Estimates, from a fitted model

Columns: ML-estimated T_m [K]; ML-estimated Debye θ [K]; ML-estimated atomic volume [Å³]; ML-estimated total thermal conductivity [W/(m K)]
RbMg(NH2)3, 640 373 11.2 2.33
Li4IrCl4, 840 275 18.0 1.27
BaCdGeSe4, 1200 186 30 0.80
CsAuBr4 (space group C2/c, no. 15), 570 97.0 35 0.406
Pt5Bi2, 1300 182 18.0 4.62
BrCl2Cs, 450 114 35 0.481
AsZn2, 940 257 19.2 8.8
SrNi5, 1500 362 14.5 35.6
SeS2, 400 164 26 2.19
Sr2Ge0.09Si0.91, 1400 243 33 0.92
LaFe3O4, 1700 410 12.3 3.45
P2HgC2O2, 680 189 17.3 2.79
Ca7Ag3TeP7, 1600 321 23 1.51
BaLa3AgS7, 1700 264 25 0.91
TiP2, 1600 641 14.4 12.7
LaRh, 1500 181 23 32.6
BaTl, 1100 132 37 13.0